According to ML-DFT (r2SCAN), Re3Ir on amorphous HfO2 (remark: a learned potential made the glass; this method failed a lab check) has an effective work function of 4.27 eV.

According to ML-DFT (r2SCAN), IrNi on an a-SiO2 substrate (remark: a learned potential made the glass; this method failed a lab check) has an effective work function of 4.57 eV.

At the ML-DFT (r2SCAN) level, largely disordered AlHf on an a-ZrO2 substrate (remark: a learned potential made the glass; this method failed a lab check) shows an effective work function of 3.66 eV.

According to ML-DFT (r2SCAN), crystalline TcNb on an a-Al2O3 substrate (remark: a learned potential made the glass; this method failed a lab check) has an effective work function of 4.17 eV.

According to ML-DFT (r2SCAN), largely disordered AgAl on an a-Al2O3 substrate, interfacial oxygen 2 nm⁻² (remark: a learned potential made the glass; this method failed a lab check) has an effective work function of 3.82 eV.

At the ML-DFT (r2SCAN) level, Ti3Ta on an a-HfSiO4 substrate (remark: a learned potential made the glass; this method failed a lab check) shows an effective work function of 4.00 eV.

According to ML-DFT (r2SCAN), crystalline Mo3Mg on an a-Al2O3 substrate (remark: a learned potential made the glass; this method failed a lab check) has an effective work function of 4.01 eV.

At the ML-DFT (r2SCAN) level, largely disordered PbTi on an a-HfO2 substrate, interfacial oxygen 2 nm⁻² (remark: a learned potential made the glass; this method failed a lab check) shows an effective work function of 3.77 eV.

According to ML-DFT (r2SCAN), largely disordered Mn3Zr on an a-HfO2 substrate (remark: a learned potential made the glass; this method failed a lab check) has an effective work function of 3.71 eV.

According to ML-DFT (r2SCAN), Nb3Pt on an a-Al2O3 substrate, interfacial oxygen 7 nm⁻² (remark: a learned potential made the glass; this method failed a lab check) has an effective work function of 4.55 eV.

According to ML-DFT (r2SCAN), largely disordered PtTl on an a-HfO2 substrate (remark: a learned potential made the glass; this method failed a lab check) has an effective work function of 4.41 eV.

At the ML-DFT (r2SCAN) level, Ir3Co on an a-HfSiO4 substrate (remark: a learned potential made the glass; this method failed a lab check) shows an effective work function of 5.05 eV.

According to ML-DFT (r2SCAN), CoBe on an a-ZrO2 substrate (remark: a learned potential made the glass; this method failed a lab check) has an effective work function of 4.01 eV.

At the ML-DFT (r2SCAN) level, crystalline Al3Os on an a-Al2O3 substrate, interfacial oxygen 2 nm⁻² (remark: a learned potential made the glass; this method failed a lab check) shows an effective work function of 3.81 eV.

According to ML-DFT (r2SCAN), crystalline NbTc on an a-HfSiO4 substrate (remark: a learned potential made the glass; this method failed a lab check) has an effective work function of 4.25 eV.

At the ML-DFT (r2SCAN) level, Os3Al on an a-Al2O3 substrate, interfacial oxygen 2 nm⁻² (remark: a learned potential made the glass; this method failed a lab check) shows an effective work function of 4.59 eV.

At the ML-DFT (r2SCAN) level, crystalline MoV on an a-HfO2 substrate (remark: a learned potential made the glass; this method failed a lab check) shows an effective work function of 3.93 eV.

At the ML-DFT (r2SCAN) level, Bi3Co on an a-SiO2 substrate (remark: a learned potential made the glass; this method failed a lab check) shows an effective work function of 4.03 eV.

According to ML-DFT (r2SCAN), Ba3Si on an a-HfO2 substrate (remark: a learned potential made the glass; this method failed a lab check) has an effective work function of 3.22 eV.

According to ML-DFT (r2SCAN), WCo on an a-SiO2 substrate (remark: a learned potential made the glass; this method failed a lab check) has an effective work function of 4.31 eV.

According to ML-DFT (r2SCAN), crystalline Pt3Ir on an a-SiO2 substrate (remark: a learned potential made the glass; this method failed a lab check) has an effective work function of 5.35 eV.

At the ML-DFT (r2SCAN) level, Ti3Ta on an a-ZrO2 substrate (remark: a learned potential made the glass; this method failed a lab check) shows an effective work function of 3.78 eV.

At the ML-DFT (r2SCAN) level, PtCu on an a-Al2O3 substrate (remark: a learned potential made the glass; this method failed a lab check) shows an effective work function of 4.88 eV.

At the ML-DFT (r2SCAN) level, crystalline AuC on an a-ZrO2 substrate (remark: a learned potential made the glass; this method failed a lab check) shows an effective work function of 4.44 eV.